Estimated by a model fitted to DFT

Within ML-estimated r2SCAN, the +2 state of Ca interstitial in rhombohedral YOF is found to have a rate-limiting migration barrier of 1.75 eV. B(i) carrying total charge +3 in GaP (space group F-43m) (zinc-blende) was studied in ML-predicted r2SCAN, where its kinetic barrier to long-range diffusion equals 1.12 eV. Within ML-predicted r2SCAN, Co(i) with charge +3 in monoclinic ZrO2 is found to have a migration barrier of 3.51 eV. Within ML-estimated r2SCAN, vacancy-assisted Se on Te sites (with V_Te) carrying total charge 0 in CdTe (zinc-blende) is found to have a migration energy of 1.66 eV. Interstitial Sn diffusion in InGaAs2 (space group P-4m2) (ordered zinc-blende, charge +1) was studied in ML-HSE06, where its energy barrier for diffusion (excluding formation) equals 0.77 eV. Zn atom at an interstitial site, q = 0 in In2O3 (bixbyite) was studied in ML-estimated r2SCAN, where its migration barrier equals 0.68 eV. Within surrogate r2SCAN, vacancy-mediated Y_Si (V_Si partner) in the -1 charge state in 4H-SiC is found to have a hopping barrier for long-range diffusion of 4.38 eV. Ta in interstitial configuration, q = +3 in CaF2 (space group Fm-3m) (fluorite-type) was studied in surrogate r2SCAN, where its migration barrier equals 2.29 eV. The interstitial Mn atom in charge state +3 in Sc2O3 (space group Ia-3) (bixbyite) was studied in surrogate r2SCAN, where its hopping barrier for long-range diffusion equals 1.26 eV. Within ML-r2SCAN, vacancy-mediated N_O (V_O partner) in charge state +3 in HfO2 (space group P21/c) (monoclinic) is found to have a migration barrier of 1.95 eV. The Al_In-V_In pair in the -3 charge state in InP (zinc-blende) was studied in ML-estimated r2SCAN, where its long-range migration barrier equals 2.26 eV. Interstitial hydrogen diffusion in LiTaO3 (space group R3c) (rhombohedral, charge -1) was studied in ML-estimated HSE06, where its activation energy for migration equals 0.81 eV.